1. CoNi2As4 (space group C2/m), (130) surface: ML-r²SCAN surface energy 0.94 J/m2
2. PtY6Se4 (space group No. 63), (010) face: ML-GGA-PBEsol surface energy 0.83 J/m2
3. BiPdSc (space group No. 216), (311) face: ML-r²SCAN surface energy 1.22 J/m2
4. VRuMg2O6 (space group No. 87), (001) face: ML-r²SCAN surface energy 1.17 J/m2
5. SnCdZn2Cs4 (space group No. 59), (100) face: ML-r²SCAN surface energy 0.17 J/m2
6. RhPd2Sb2 (space group P4/nmm), (111) surface: ML-r²SCAN surface energy 0.87 J/m2
7. Ti16Sn3RuO40 (space group P1), (-123) surface: ML-r²SCAN surface energy 1.10 J/m2
8. Sc5Ge2Ga (space group No. 140), (213) face: ML-r²SCAN surface energy 1.40 J/m2